Surrogate-model predictions

compound & functional & remark & interfacial work of separation [J/m^2] \\
\hline
AlTaO$_{4}$(010)/PbCl$_{2}$(100) junction & surrogate r2SCAN+rVV10 & - & 0.53 \\
Ni(111) deposited on FeB-type TiB(101) & surrogate r2SCAN+rVV10 & this method has passed no lab check, and failed one on pairs that react & 4.03 \\
LiPd(0001)/AlF$_{3}$(10$\bar{1}$1) junction & surrogate r2SCAN+rVV10 & this method failed a lab check: work of separation & 1.95 \\
TaMoN(001)/RuAs$_{2}$(010) junction & surrogate r2SCAN+rVV10 & this method failed a lab check: work of separation & 1.55 \\